Approximate values: calculated results with some random noise added.

Approximate DFT-r2SCAN partition energy (inside AlAs less inside GaAs) for Sn in place of Al or Ga at the interface of AlAs on GaAs(001) (1.56×10¹⁴ per cm²): -0.21 eV.
Approximate HSE06 + SOC puts the electron barrier from the first layer into the second for In0.9375Al0.0625As0.3125Sb0.6875/GaAs0.25P0.0625Sb0.6875 on Al0.6875Ga0.3125Sb(001) at about -0.16 eV.
The approximate r2SCAN+rVV10 with HSE06 band edges value of the hole barrier from the lower sheet into the upper for PtS2 on MoSeTe (remark: this method failed a lab check: barrier for holes) is about 1.93 eV.
If approximate dielectric-dependent hybrid + SOC is used for the junction between SrZrO3 and KTaO3, coherently strained to (001)-oriented CaZrO3, the resulting hole barrier from the first layer into the second is -0.4 eV.
Approximate DFT-r2SCAN | Nb-vacancy-assisted migration of Nb-site Ta in bcc Nb (#229) | vacancy formation energy | about 2.77 eV
The approximate DFT-HSE06 number for the metastable transition level below conduction band (+3/+2) of N substituting for O adjacent to La substituting for Hf in HfZrO4 (#7, modeled as an ordered alloy) is 4.3 eV.
Our approximate DFT-r2SCAN estimate of the partition energy (inside Si0.5Ge0.5 less inside Si) for O as an interstitial at the interface of Si0.5Ge0.5 on Si(110) (1.19×10¹⁴ per cm²) (remark: the alloy is an ordered stand-in) is about -0.26 eV.
System: the orthorhombic CdP2(100)/anosovite-type Ta3N5(110) heterojunction; functional: approximate r2SCAN+rVV10 with HSE06 band edges; conduction offset (film less substrate): 0.46 eV.
